Estimates, from a fitted model

# ML-estimated thermal conductivity λ [W/(m K)]; ML-estimated bulk modulus [GPa]; ML-estimated energy of formation [eV atom⁻¹]; ML-estimated Debye θ [kelvins]; ML-estimated volume per atom [Å³]
Zr0.5Ti0.5CoSb: 11.7, 131, -0.71, 399, 17.8
Cd₀.₈₁Be₀.₁₉Se: 2.25, 59, -0.72, 203, 25
CaRh2F8: 2.07, 38.7, -2.43, 302, 13.2
Cs₈Sm₂Pt₃S₁₀: 0.70, 27.0, -1.41, 157, 32
NdSbOSe₂: 1.47, 61, -1.73, 215, 23
KNa₂Dy₂MnO₈: 1.83, 75, -2.49, 373, 13.8
KRb5S8: 0.85, 17.6, -1.02, 187, 31
GaSnSe [P2₁/c]: 6.3, 36.3, -0.54, 201, 27
CuCr₁.₅Sn₀.₅S₄: 1.49, 85, -0.73, 319, 17.9
KRb₃CaI₆: 0.54, 11.7, -1.74, 117, 45
KYSe2: 3.20, 39.5, -2.02, 256, 29
K₃NbF₈: 1.27, 27.5, -3.27, 284, 15.6
Cd5S4O [Immm]: 2.72, 68, -0.83, 229, 21
Si₂Ge₃O₆: 4.21, 43.7, -2.13, 387, 15.1
LaMoSb₃ [Pbcm]: 6.9, 88, -0.61, 225, 25
Ta4MnS8: 4.74, 72, -1.21, 280, 18.4
Cr₂BiSeO₃: 1.97, 89, -1.63, 293, 14.5
YbErLuGe₄BiO₁₄: 2.74, 129, -2.59, 396, 13.4
LaW₀.₀₂Mo₀.₉₈N₃: 6.9, 156, -1.04, 422, 13.0
CdI4Pb: 0.392, 16.5, -0.64, 109, 39
ZrFeSb: 9.2, 118, -0.59, 328, 18.6
ordered In₀.₂₅Ga₀.₇₅Sb₀.₂₅As₀.₇₅: 6.1, 66, -0.32, 287, 25
GeCoSb: 9.1, 114, -0.16, 369, 17.5
RbIr₂F₉: 1.46, 24.1, -1.88, 192, 15.0